{"compound": "Ga2NiSn2", "space_group": "C2/m, monoclinic", "method": "ML-r2SCAN meta-GGA", "rms Fermi velocity [×10⁵ m/s]": 8.8}
{"compound": "BaSr2AsN", "space_group": "P4/mmm, tetragonal", "method": "ML-r2SCAN+rVV10", "rms Fermi velocity [×10⁵ m/s]": 3.50}
{"compound": "Zr4TeCSeS", "space_group": "P-4m2, tetragonal", "method": "ML-r2SCAN meta-GGA", "rms Fermi velocity [×10⁵ m/s]": 4.49}
{"compound": "Sc4BiS2", "space_group": "Cmcm, orthorhombic", "method": "ML-r2SCAN+rVV10", "rms Fermi velocity [×10⁵ m/s]": 2.66}
{"compound": "La5MnGa10W8Au", "space_group": "R3m, rhombohedral", "method": "ML-r2SCAN meta-GGA", "rms Fermi velocity [×10⁵ m/s]": 2.37}
{"compound": "TiTaMn14", "space_group": "Cmmm, orthorhombic", "method": "ML-r2SCAN meta-GGA", "rms Fermi velocity [×10⁵ m/s]": 2.41}
{"compound": "Pt6AgBi", "space_group": "P4/mmm, tetragonal", "method": "ML-r2SCAN meta-GGA", "rms Fermi velocity [×10⁵ m/s]": 3.40}
{"compound": "Zr2TiNbSb2", "space_group": "Immm, orthorhombic", "method": "ML-r2SCAN meta-GGA", "rms Fermi velocity [×10⁵ m/s]": 3.79}